F-43m SiC(110) on Fm-3m KH(100); ML-r²SCAN+rVV10 with HSE06 band edges; barrier height for holes going from SiC to KH: 0.88 eV
wurtzite-derived Zn2PN3 (100) deposited on tetragonal Rb2HgO2 (101); ML-r²SCAN+rVV10 with HSE06 band edges; barrier height for holes going from Zn2PN3 to Rb2HgO2: 1.21 eV
pyrochlore La2Zr2O7 (110) deposited on stannite Ag2ZnSnS4 (001); ML-r²SCAN+rVV10 with HSE06 band edges; barrier height for holes going from La2Zr2O7 to Ag2ZnSnS4: -1.93 eV
tetragonal Bi2OS2 (001) deposited on rhombohedral MoS2 (0001); ML-r²SCAN+rVV10 with HSE06 band edges; barrier height for holes going from Bi2OS2 to MoS2: 0.12 eV
rhombohedral LaCuO2 (01-12) deposited on HfO2 (010) [Pbca]; ML-r²SCAN+rVV10 with HSE06 band edges; barrier height for holes going from LaCuO2 to HfO2: 1.61 eV
rhombohedral CuGaO2 (01-12) deposited on α-Mg3Sb2 (0001); ML-r²SCAN+rVV10 with HSE06 band edges; barrier height for holes going from CuGaO2 to Mg3Sb2: -1.86 eV
rock-salt MgO (100) deposited on tetragonal K2PdCl4 (111); ML-r²SCAN+rVV10 with HSE06 band edges; barrier height for holes going from MgO to K2PdCl4: 0.89 eV
rhombohedral YOF (0001) deposited on cubic GaAs (111)B, lattice match 2; ML-r²SCAN+rVV10 with HSE06 band edges; barrier height for holes going from YOF to GaAs: -3.19 eV
P63/m PrBr3(10-10) on R-3m RbLuO2(0001); ML-r²SCAN+rVV10 with HSE06 band edges (remark: 4f levels left out); barrier height for holes going from PrBr3 to RbLuO2: -3.29 eV
orthorhombic SrCaSn (001) deposited on cubic RuS2 (100); ML-r²SCAN+rVV10 with HSE06 band edges; barrier height for holes going from SrCaSn to RuS2: 1.51 eV
F-43m TiCoSb(110) on Pnma PrScO3(100); ML-r²SCAN+rVV10 with HSE06 band edges (remark: 4f levels left out); barrier height for holes going from TiCoSb to PrScO3: 3.25 eV
tetragonal AlInP2 (100) [zincblende (110)] deposited on TiO2 (100) [P4_2/mnm], lattice match 2; ML-r²SCAN+rVV10 with HSE06 band edges; barrier height for holes going from AlInP2 to TiO2: 2.45 eV
SiC (110) [F-43m] deposited on orthorhombic Sb2S3 (100); ML-r²SCAN+rVV10 with HSE06 band edges; barrier height for holes going from SiC to Sb2S3: -0.55 eV
orthorhombic SrHfO3 (010) deposited on cuprite Cu2O (111); ML-r²SCAN+rVV10 with HSE06 band edges; barrier height for holes going from SrHfO3 to Cu2O: -2.04 eV
cubic GaSb (110) deposited on orthorhombic Ca2Si (100), lattice match 3; ML-r²SCAN+rVV10 with HSE06 band edges; barrier height for holes going from GaSb to Ca2Si: 0.04 eV
cubic BaF2 (111) deposited on orthorhombic Sr2Si (100), lattice match 2; ML-r²SCAN+rVV10 with HSE06 band edges; barrier height for holes going from BaF2 to Sr2Si: -6.90 eV